A fitted model's guesses (not first-principles results)

| Formula | Symmetry | System | Functional | Remark | Result |
|---|---|---|---|---|---|
| YF3 (001) (β-YF3 type)/Fe (110) interface | - | - | ML-r2SCAN+rVV10 | this method failed a lab check | work of separation 0.90 J/m2 |
| interface of YScO3 with Ba0.5Ca0.5TiO3, (001) orientation, at the in-plane lattice constant of Sr0.5Ca0.5ZrO3 | - | - | an ML model of a dielectric-dependent hybrid + spin-orbit coupling | this method failed a lab check | band offset CBM(Ba0.5Ca0.5TiO3) − CBM(YScO3) -2.96 eV |
| Tb2LaSe4 | I-42d, #122 | - | ML-r2SCAN+rVV10 | - | shear elastic modulus 33.9 GPa |
| lead(II) titanate | C2/c, #15 | (100) surface | ML-DFT (r2SCAN) | - | surface energy per unit area 0.46 J/m2 |
| NiV2MnSc4B16 | I4/mmm, #139 | - | ML-DFT (r2SCAN) | - | estimated band gap 0.00 eV |
| Ru2Dy2C3 | C2/m, #12 | - | ML-DFT (r2SCAN) | - | Drude plasma energy ħΩ_p 2.93 eV |
| Na9Li3H16Ir4 | Cmcm, #63 | - | ML-DFT (r2SCAN) | - | optical permittivity ε_opt 5.95 |
| Sc2CoBa2N5 | C2221 | - | ML-DFT (r2SCAN) | - | estimated band gap 0.12 eV |
| Na deposited on BAs (001) | - | - | ML-DFT (r2SCAN) | - | interface energy -0.60 J/m2 |
| In0.6875Al0.3125As0.25P0.75/InAs on InAs(110) | - | - | ML-HSE06 + spin-orbit coupling | this method failed a lab check | band offset CBM(InAs) − CBM(In0.6875Al0.3125As0.25P0.75) -0.46 eV |
| monoclinic Mg3P2O8 (011)/tetragonal InGaSb2 (100) [zincblende (110)] heterostructure | - | - | ML-r2SCAN+rVV10 with HSE06 band edges | - | band offset VBM(Mg3P2O8) − VBM(InGaSb2) -4.46 eV |
| CuSrBa2 | Cmcm, #63 | (041) surface | ML-DFT (r2SCAN) | - | r2SCAN Ead(NH3) -0.64 eV |
| interface of In0.6875Al0.3125As0.625P0.375 with In0.4375Al0.4375Ga0.125As0.1875P0.8125, (001) orientation, at the in-plane lattice constant of InP | - | - | ML-HSE06 + spin-orbit coupling | this method failed a lab check | band offset VBM(In0.6875Al0.3125As0.625P0.375) − VBM(In0.4375Al0.4375Ga0.125As0.1875P0.8125) 0.12 eV |
| Co5HfSe | P4/mmm, #123 | - | ML-DFT (r2SCAN) | - | shear elastic modulus 62 GPa |
| elemental tantalum | Im-3m, #229 | dilute solid solution of antimony | ML-DFT (r2SCAN) | - | solution enthalpy referenced to the pure solute element -0.46 eV |
| HgMg2Se3 | I-4m2, #119 | - | ML-r2SCAN+rVV10 | - | conduction-band effective mass 0.165 m_e |